# Surrogate-model predictions (not calculations)

With ML-HSE, we obtain for Sr2H3Br (space group P-3m1) a high-frequency dielectric constant of 3.82.
Calculations on Ni3Ag3BiRu2F18 (space group R3m) with ML-HSE yield a high-frequency dielectric constant of 2.81.